formula; method; remark; density [g/cm³]
amorphous Ti46W32Al22; ML-r²SCAN; a learned potential made the glass; 8.7